Estimated by a model fitted to DFT

HfO2 (space group Pca21), mobile interstitial P in charge state +1, polar orthorhombic
functional: surrogate HSE06
migration energy: 1.19 eV

SiC, vacancy-mediated In_C (V_C partner), q = +1, 3C
functional: surrogate r2SCAN
rate-limiting migration barrier: 7 eV

Ge (space group Fd-3m), Sb interstitial with charge +2, diamond-cubic
functional: ML-r2SCAN
activation energy for migration: 1.19 eV

Si (space group Fd-3m), As_Si–V_Si complex in charge state +1, diamond-cubic
functional: surrogate r2SCAN
migration barrier: 1.29 eV

SrTiO3 (space group I4/mcm), Se migration by the vacancy mechanism, tetragonal, on O's site, paired with a vacancy of O, charge 0
functional: estimated r2SCAN
migration enthalpy: 2.15 eV

TiO2 (space group I41/amd), diffusing P interstitials in the -1 charge state, anatase
functional: ML-HSE06
migration barrier: 1.5 eV

rutile SnO2, interstitial Ta, q = +1
functional: ML-estimated r2SCAN
migration barrier: 1.23 eV

wurtzite AlN, Si substituting N and migrating via a N vacancy with charge 0
functional: surrogate r2SCAN
energy barrier for diffusion (excluding formation): 5 eV

tetragonal ZrO2, +2 state of Ni on interstitial sites
functional: estimated r2SCAN
migration barrier: 2.27 eV

InP, interstitial Al atoms carrying total charge +3, zinc-blende
functional: ML-predicted HSE06
rate-limiting migration barrier: 1.47 eV

BAs, -1 state of interstitial Sb, zinc-blende
functional: ML-r2SCAN
long-range migration barrier: 1.65 eV

BN (space group F-43m), selenium hopping via vacancies, zinc-blende, on N's site, paired with a vacancy of N, charge +2
functional: ML-estimated r2SCAN
activation energy for migration: 7.11 eV

C, Y atom at an interstitial site in charge state +3, diamond-cubic
functional: ML-estimated r2SCAN
migration barrier: 2.78 eV

NiSi, H atom at an interstitial site, orthorhombic
functional: estimated r2SCAN
energy barrier for diffusion (excluding formation): 0.43 eV

Y2O3 (space group Ia-3), migration of interstitial Mn, bixbyite, charge +4
functional: surrogate HSE06
migration energy: 1.58 eV

α-quartz SiO2, Fe interstitial with charge +3
functional: ML-estimated r2SCAN
migration barrier: 0.24 eV

YF3 (space group Pnma), N hopping via vacancies, orthorhombic, on F's site, paired with a vacancy of F, charge +1
functional: surrogate r2SCAN
migration energy: 0.82 eV

LiTaO3, interstitial S atom with charge -2, rhombohedral
functional: ML-estimated HSE06
rate-limiting migration barrier: 1.19 eV

ZnS, Sn atom at an interstitial site carrying total charge +1, zinc-blende
functional: surrogate r2SCAN
diffusion barrier: 0.74 eV

rock-salt TiC, W_C bound to a nearest-neighbour C vacancy
functional: surrogate r2SCAN
migration barrier: 4.36 eV

GeO2 (space group P42/mnm), interstitial C atoms carrying total charge +2, rutile
functional: ML-estimated r2SCAN
energy barrier for diffusion (excluding formation): 1.31 eV

wurtzite ZnO, +3 state of diffusing N interstitials
functional: estimated HSE06
migration barrier: 1.46 eV

Mo (space group Im-3m), Sr_Mo + V_Mo complex, bcc
functional: ML-estimated r2SCAN
diffusion barrier: 1.76 eV

MoS2, Re in interstitial configuration with charge +1, bulk 2H
functional: ML-predicted r2SCAN
rate-limiting migration barrier: 1.38 eV

CoSi2 (space group Fm-3m), Ta_Si–V_Si complex, fluorite-type
functional: surrogate r2SCAN
migration energy: 2.24 eV

ZnTe (space group F-43m), Be migration by the interstitial mechanism, zinc-blende, charge +2
functional: ML-r2SCAN
migration energy: 0.44 eV